Properties predicted by machine learning for materials that may not exist

[ML-HSE06+SOC] Si0.875Sn0.125/Si0.125Ge0.875 on GaAs(001) (remark: this method failed a lab check): conduction-band edge of Si0.125Ge0.875 above that of Si0.875Sn0.125 = 0.5 eV
[ML-HSE06+SOC] junction between In0.375Al0.1875Ga0.4375As and Ga0.75Al0.25As (substrate: GaAs(001)) (remark: this method failed a lab check): conduction-band edge of Al0.25Ga0.75As above that of In0.375Al0.1875Ga0.4375As = 0.3 eV
[ML-HSE06+SOC] junction between GaSb0.8125As0.1875 and In0.9375Al0.0625As0.8125Sb0.1875 (substrate: InP(001)) (remark: this method failed a lab check): conduction-band edge of In0.9375Al0.0625As0.8125Sb0.1875 above that of GaAs0.1875Sb0.8125 = -0.7 eV
[ML-HSE06+SOC] junction between Ga0.1875In0.8125As and InSb0.0625As0.9375 (substrate: GaP(001)) (remark: this method failed a lab check): conduction-band edge of InAs0.9375Sb0.0625 above that of In0.8125Ga0.1875As = -0.2 eV
[ML-HSE06+SOC] In0.25Al0.75N/In0.125Al0.8125Ga0.0625N on GaN(0001) (remark: this method failed a lab check): conduction-band edge of In0.125Al0.8125Ga0.0625N above that of In0.25Al0.75N = 0.5 eV
[ML-HSE06+SOC] junction between Cd0.9375Zn0.0625Te and Mg0.3125Cd0.6875Te (substrate: MgTe(001)) (remark: this method failed a lab check): conduction-band edge of Cd0.6875Mg0.3125Te above that of Zn0.0625Cd0.9375Te = 0.3 eV
[ML-HSE06+SOC] junction between GaSb0.6875As0.3125 and Al0.0625Ga0.9375As0.0625Sb0.9375 (substrate: GaSb(001)) (remark: this method failed a lab check): conduction-band edge of Al0.0625Ga0.9375As0.0625Sb0.9375 above that of GaAs0.3125Sb0.6875 = 0.3 eV
[ML-HSE06+SOC] junction between In0.125Ga0.875As0.875Sb0.125 and Al0.3125In0.6875P (substrate: In0.5625Ga0.4375As(001)) (remark: this method failed a lab check): conduction-band edge of In0.6875Al0.3125P above that of In0.125Ga0.875As0.875Sb0.125 = 0.6 eV